A fitted model's guesses for materials that may not exist (not simulated directly)

Within ML-r2SCAN+rVV10, K3LiCe2S6 in No. 12 is found to have an estimated minimum direct band gap of 1.55 eV.